# Estimates from a network trained on simulations for known or invented materials (not calculations)

| crystal | symmetry | case | theory | result |
|---|---|---|---|---|
| Zn3FeO8 | R-3m | - | ML-r2SCAN+U+rVV10 | modulus of rigidity 50 GPa |
| Ni2H5C2SeO3 | Pbcm | - | ML-r2SCAN+rVV10 | hole effective mass 3.3 m0 |
| YPd4Si2 (yttrium palladium silicide) | P42/mnm | (111)-oriented surface | ML-r2SCAN meta-GGA | E_surf 1.57 J m⁻² |
| ZrAg/InP(001) | - | - | ML-r2SCAN meta-GGA | interfacial energy per unit area (γ_int) -1.11 J m⁻² |